* Ba2SnO4 (001)/NaErS2 (10-14): ML-r2SCAN+rVV10 with HSE06 band edges (remark: 4f levels left out) VBO (film − the substrate) -1.70 eV
* I-42d ZnSnP2(110) on Fd-3m C(111), fit 3: ML-r2SCAN+rVV10 with HSE06 band edges VBO (film − the substrate) 0.40 eV
* Mg3Sb2 (10-11)/Ba2PdF6 (100): ML-r2SCAN+rVV10 with HSE06 band edges VBO (film − the substrate) 3.15 eV
* CaCl2 (100)/CoSb3 (110): ML-r2SCAN+rVV10 with HSE06 band edges VBO (film − the substrate) -3.85 eV
* KF (100)/Ga2AsP (001) [zincblende (100)], coincidence cell 4: ML-r2SCAN+rVV10 with HSE06 band edges VBO (film − the substrate) -5.29 eV
* GaSe (0001) [P63/mmc]/SrGeTeO6 (0001): ML-r2SCAN+rVV10 with HSE06 band edges VBO (film − the substrate) 0.58 eV
* Xe (111)/ZnWO4 (010): ML-r2SCAN+rVV10 with HSE06 band edges VBO (film − the substrate) -0.06 eV
* Ag5SbS4 (010)/SrIn2P2 (0001): ML-r2SCAN+rVV10 with HSE06 band edges VBO (film − the substrate) -0.55 eV